amorphous (Al2O3)0.46(SrO)0.263(TiO2)0.19(HfO2)0.088; ML-r2SCAN+rVV10 (remark: a learned potential made the glass); density 3.9 g/cm3
MoAl31Sb8As24 in Cm, No. 8; ML-r2SCAN+rVV10; shear modulus G 37 GPa
monolayer WSi2N4 in contact with TaN(110); ML-r2SCAN+rVV10; unrelaxed work of adhesion 1.1 J/m^2
tetragonal Sr3SiO5(110)/monoclinic Bi2Se3O10(100) heterojunction; ML-r2SCAN+rVV10 with HSE06 band edges; Ev(Sr3SiO5) - Ev(Bi2Se3O10) 1.8 eV
RbBa2GaTe4 (100) surface in Pnma, No. 62, from the bulk band edges; ML-HSE06; E_vac − E_VBM 4.7 eV
Ga2TeS4 in I4/m; ML-r2SCAN+rVV10, without spin-orbit coupling, over all directions; average electron effective mass 0.5 m₀
V2GePdO8 in P3, No. 143; ML-r2SCAN+U; effective mass of holes 7 m₀
InGaSe in I4/mmm, No. 139; ML-r2SCAN+rVV10; shear modulus G 21 GPa